Calculated results with some random noise added

Q: What does approximate r2SCAN give for Br hopping between interstitial positions in α-quartz GeO₂ (q = -1)?
A: The energy barrier for migration along [0 0 1] is 0.06 eV.